Predictions of a model fitted to DFT for real and hypothetical materials:

a-(SiO₂)₀.₇₅(Y₂O₃)₀.₀₈₇(SrO)₀.₁₆₃; ML-DFT (r2SCAN) (remark: a learned potential made the glass); energy of formation: -3.14 eV/atom
a-Si₀.₅₉La₀.₄₁O₁.₂₆₁N₀.₃₅₆; ML-DFT (r2SCAN) (remark: a learned potential made the glass); energy of formation: -2.84 eV/atom
amorphous Ge55Ta45 oxide; ML-DFT (r2SCAN) (remark: a learned potential made the glass); energy of formation: -2.50 eV/atom
a-Si₀.₆₆La₀.₂₁Sc₀.₁₃O₁.₀₇₃N₀.₅₀₅; ML-DFT (r2SCAN) (remark: a learned potential made the glass); energy of formation: -2.55 eV/atom
a-Ge₂₃As₂₄Se₃₀S₂₃; ML-r2SCAN+D3 (remark: a learned potential made the glass); energy of formation: -0.11 eV/atom
a-Ge₂₃Si₁₁As₂₇Se₃₉; ML-r2SCAN+D3 (remark: a learned potential made the glass); energy of formation: -0.10 eV/atom
a-Si₀.₆₉Mg₀.₃₁O₁.₃₅₈N₀.₂₂₁; ML-DFT (r2SCAN) (remark: a learned potential made the glass); energy of formation: -2.62 eV/atom
a-(Al₂O₃)₀.₂₈₅(Y₂O₃)₀.₂₅₄(SiO₂)₀.₄₆₂; ML-DFT (r2SCAN) (remark: a learned potential made the glass); energy of formation: -3.30 eV/atom